As₀.₈₆Ru₀.₁₄ displays an ML-estimated elastic constant C44 of 54 GPa.

hexagonal YFe₆Sn₄Ge₂ (space group P6/mmm, No. 191) displays an ML-estimated elastic constant C44 of 55 GPa.

Al3Co displays an ML-estimated elastic constant C44 of 100 GPa.

K₃CuF₅ displays an ML-estimated elastic constant C44 of 17 GPa.